Estimated by a model fitted to DFT

P4/mmm Ba₂Nb₅O₉(001)/Pm3̄m barium stannate (100); ML-estimated r2SCAN+rVV10 (remark: this method failed a lab check: work of separation); ideal work of separation (W_sep): 3.2 J m⁻²
Pm3̄m ThRh₃(100)/Pm3̄m BaMoO₃(100); ML-estimated r2SCAN+rVV10; ideal work of separation (W_sep): 3.32 J m⁻²
Fm-3m Au(111) on R-3c TeO3(10-11); ML-estimated r2SCAN+rVV10 (remark: this method failed a lab check: work of separation); ideal work of separation (W_sep): 1.4 J m⁻²
I4/m Ti₄O₅(100)/P6̄m2 molybdenum phosphide (0001); ML-estimated r2SCAN+rVV10; ideal work of separation (W_sep): 3.53 J m⁻²
Fm3̄m thorium monoselenide (100)/F4̄3m zinc selenide (100); ML-estimated r2SCAN+rVV10 (remark: this method failed a lab check: work of separation); ideal work of separation (W_sep): 1 J m⁻²
P6/mmm YCu₅(101̄0)/Fm3̄m mercuric fluoride (111); ML-estimated r2SCAN+rVV10 (remark: this method failed a lab check: work of separation); ideal work of separation (W_sep): 4.76 J m⁻²
Ba(110) on GaN(11−20) (wurtzite structure); ML-estimated r2SCAN+rVV10 (remark: this method failed its lab check); separation work: 1.48 J m⁻²
Pm3̄m TmMg(100)/Pm3̄m trinickel silicide (100); ML-estimated r2SCAN+rVV10; ideal work of separation (W_sep): 3.91 J m⁻²